Formula, Symmetry, Case, Functional, Remark, Result
Li4Al3Si3O12Br, P-43n, at 300 K, ML-DFT (r2SCAN), -, lattice thermal conductivity κ_pure of isotopically pure material 7 W m-1 K-1
P21/m In6S7(001) on F-43m GaP(110), -, -, ML-r²SCAN+rVV10 with HSE06 band edges, -, valence-band offset (In6S7 minus GaP) 0.4 eV
Bi2Cu2Ag, P4/mbm, -, ML-DFT (r2SCAN), -, plasma frequency ω_p 5.2 eV
cubic PbS(100) covered by hexagonal TiB2(10-12), -, -, ML-r²SCAN+rVV10 with HSE06 band edges, this method failed a lab check, E_c − E_F at the interface -0.1 eV
"amorphous Si–Al–P–O–N (30.4 at.% Si, 5.4 at.% Al, 2.7 at.% P, 33.2 at.% O and 28.3 at.% N)", -, -, ML-DFT (r2SCAN), a learned potential made the glass, static dielectric constant ε_0 6.5
GdTeAt, Pmmn, "neutral point defect V_Gd, Gd-rich", ML-DFT (r2SCAN), -, formation energy 6.7 eV
Li3Pu2O7, I4/mmm, -, ML-DFT (r2SCAN), -, predicted E_g 0.0 eV
amorphous Zn19Sn16.6Ga4.9O59.5, -, -, ML-r²SCAN+rVV10, a learned potential made the glass, formation energy -1.7 eV per atom